The (010) surface of In3Bi6As9Pd13 (space group Pmn21) was studied in ML-r2SCAN+rVV10, where its E_surf equals 0.87 J m⁻².
Within ML-r2SCAN, the (10-11) face of rhombohedral Zn2Sn12SbIr30Pd15 (space group R-3m, #166) is found to have an E_surf of 1.72 J m⁻².
The (010) surface of Ba2Sr3In (space group Cm) was studied in ML-r2SCAN, where its E_surf equals 0.39 J m⁻².
Within ML-r2SCAN, the (112) face of orthorhombic Pm3Au5 (space group Cmcm, #63) is found to have an E_surf of 0.98 J m⁻².
The (041) face of orthorhombic AgSbO(SeO3)2 (space group Cmcm, #63) was studied in ML-r2SCAN, where its E_surf equals 0.32 J m⁻².
Within ML-r2SCAN, the (110) surface of Mg8Cd4Zn4TeS15 (space group Cm) is found to have an E_surf of 0.52 J m⁻².
Within ML-r2SCAN, the (100) face of monoclinic K3NaCe2S6 (space group C2/m, #12) is found to have an E_surf of 0.33 J m⁻².
The (100) face of cubic Gd4RhCd (space group F-43m, #216) was studied in ML-r2SCAN, where its E_surf equals 1.06 J m⁻².
The (100) face of monoclinic Y5C3P (space group P2/m, #10) was studied in ML-r2SCAN, where its E_surf equals 0.95 J m⁻².
Within ML-r2SCAN, the (01-13) face of trigonal CrCuAu6 (space group P3m1, #156) is found to have an E_surf of 1.03 J m⁻².
Within ML-r2SCAN, the (0001) face of hexagonal Y2Re3Si (space group P6_3/mmc, #194) is found to have an E_surf of 1.92 J m⁻².
Within ML-PBEsol, the (100) face of tetragonal LiIn2AsTe2 (space group P-4m2, #115) is found to have an E_surf of 0.42 J m⁻².